Estimates for ideal, clean interfaces

With ML-estimated r2SCAN+rVV10, we obtain for HfMo2(111) covered by TbMg(100) a W_sep of 3.46 J/m^2.
With ML-estimated r2SCAN+rVV10, we obtain for BaSnF6(11-20) covered by SrF2(111) a W_sep of 0.58 J/m^2.
Calculations on P4/mbm Hf3Ge2(110) on Pnma GeS(001) with ML-estimated r2SCAN+rVV10 (remark: this method failed a lab check: work of separation) yield a W_sep of 2.49 J/m^2.
Calculations on ScB12(100) covered by TiRu(111) with ML-estimated r2SCAN+rVV10 yield a W_sep of 4.75 J/m^2.